Calculated results with some random noise added

crystal  space group  case  functional  binding energy (positive if they attract) (O_C(+2) + P_Si(+1) → O_C–P_Si(+3)) [eV]
4H-SiC  P63mc  single O atom replacing C paired with one P atom in place of a host Si atom at nearest-neighbour distance  approximate HSE06  -1.6